Neural-network predictions for possibly hypothetical materials (not first-principles results)

We ran ML-r²SCAN with HSE06's shift on amorphous Zr65La20Ba13Ge2 oxide (remark: a learned potential made the glass; this method failed a lab check) and found that its predicted Tauc gap is 5.24 eV.
When amorphous Ga58Ge7S35 is calculated with ML-r²SCAN with HSE06's shift (remark: a learned potential made the glass; this method failed a lab check), the predicted Tauc gap is 1.09 eV.
We ran ML-r²SCAN with HSE06's shift on amorphous Sb45Ge9Se46 (remark: a learned potential made the glass; this method failed a lab check) and found that its predicted Tauc gap is 0.76 eV.
We ran ML-r²SCAN with HSE06's shift on amorphous Si₀.₅₆La₀.₂₆Ta₀.₁₈O₁.₀₄N₀.₆₁ (remark: a learned potential made the glass; this method failed a lab check) and found that its predicted Tauc gap is 3.94 eV.
When amorphous Si₀.₇₁Ca₀.₁₅Al₀.₁₄O₁.₄₃N₀.₂₃ is calculated with ML-r²SCAN with HSE06's shift (remark: a learned potential made the glass; this method failed a lab check), the predicted Tauc gap is 6.04 eV.
We ran ML-r²SCAN with HSE06's shift on amorphous Sb24Al9Sr12Se55 (remark: a learned potential made the glass; this method failed a lab check) and found that its predicted Tauc gap is 1.66 eV.
We ran ML-r²SCAN with HSE06's shift on amorphous Te₈₇Ge₈Se₅ (remark: a learned potential made the glass; this method failed a lab check) and found that its predicted Tauc gap is 0.53 eV.
When amorphous Al₂O₃-K₂O (48 mol% K₂O, balance Al₂O₃) is calculated with ML-r²SCAN with HSE06's shift (remark: a learned potential made the glass; this method failed a lab check), the predicted Tauc gap is 4.57 eV.
We ran ML-r²SCAN with HSE06's shift on amorphous HfO₂-SrO-PbO (31 mol% SrO and 29 mol% PbO, balance HfO₂) (remark: a learned potential made the glass; this method failed a lab check) and found that its predicted Tauc gap is 3.35 eV.
When amorphous La62Cu27Hf9Zr2 oxide is calculated with ML-r²SCAN with HSE06's shift (remark: a learned potential made the glass; this method failed a lab check), the predicted Tauc gap is 4.12 eV.
We ran ML-r²SCAN with HSE06's shift on amorphous Hf63Y26Sr11 oxide (remark: a learned potential made the glass; this method failed a lab check) and found that its predicted Tauc gap is 5.51 eV.
We ran ML-r²SCAN with HSE06's shift on amorphous Nb63Ni31Ba6 oxynitride with 71% N (remark: a learned potential made the glass; this method failed a lab check) and found that its predicted Tauc gap is 2.65 eV.
We ran ML-r²SCAN with HSE06's shift on amorphous Hf59Ta18Co15Zr8 oxide (remark: a learned potential made the glass; this method failed a lab check) and found that its predicted Tauc gap is 4.67 eV.
When amorphous La46Al39Sb7Nb8 oxide is calculated with ML-r²SCAN with HSE06's shift (remark: a learned potential made the glass; this method failed a lab check), the predicted Tauc gap is 4.84 eV.
When amorphous Si₀.₉Al₀.₁O₀.₁₉N₁.₁₇ is calculated with ML-r²SCAN with HSE06's shift (remark: a learned potential made the glass; this method failed a lab check), the predicted Tauc gap is 4.71 eV.
We ran ML-r²SCAN with HSE06's shift on amorphous Y₂O₃-Ta₂O₅-HfO₂ (32.2 mol% Ta₂O₅ and 26.1 mol% HfO₂, balance Y₂O₃) (remark: a learned potential made the glass; this method failed a lab check) and found that its predicted Tauc gap is 5.02 eV.
We ran ML-r²SCAN with HSE06's shift on amorphous Y₀.₉₄Ca₀.₀₆O₁.₀₇N₀.₂₇ (remark: a learned potential made the glass; this method failed a lab check) and found that its predicted Tauc gap is 3.36 eV.
When amorphous La₂O₃-ZrO₂-BaO (32.4 mol% ZrO₂ and 20.6 mol% BaO, balance La₂O₃) is calculated with ML-r²SCAN with HSE06's shift (remark: a learned potential made the glass; this method failed a lab check), the predicted Tauc gap is 4.98 eV.
We ran ML-r²SCAN with HSE06's shift on amorphous Ni64B36 oxide (remark: a learned potential made the glass; this method failed a lab check) and found that its predicted Tauc gap is 4.50 eV.
We ran ML-r²SCAN with HSE06's shift on amorphous Al₂O₃/ZrO₂/B₂O₃-doped SiO₂ (4.3 mol% Al₂O₃, 4.3 mol% ZrO₂ and 2.1 mol% B₂O₃) (remark: a learned potential made the glass; this method failed a lab check) and found that its predicted Tauc gap is 6.27 eV.
When amorphous WO₃/ZnO-doped SnO₂ (9 mol% WO₃ and 8 mol% ZnO) is calculated with ML-r²SCAN with HSE06's shift (remark: a learned potential made the glass; this method failed a lab check), the predicted Tauc gap is 2.74 eV.
We ran ML-r²SCAN with HSE06's shift on amorphous Nb₂O₅-TiO₂-Ta₂O₅-GeO₂ (40 mol% TiO₂, 9.2 mol% Ta₂O₅ and 6.2 mol% GeO₂, balance Nb₂O₅) (remark: a learned potential made the glass; this method failed a lab check) and found that its predicted Tauc gap is 4.15 eV.
When amorphous HfO₂-Y₂O₃-TiO₂ (15.6 mol% TiO₂ and 11.1 mol% Y₂O₃, balance HfO₂) is calculated with ML-r²SCAN with HSE06's shift (remark: a learned potential made the glass; this method failed a lab check), the predicted Tauc gap is 4.42 eV.
When amorphous Se₅₇Si₂₃As₁₁S₉ is calculated with ML-r²SCAN with HSE06's shift (remark: a learned potential made the glass; this method failed a lab check), the predicted Tauc gap is 2.19 eV.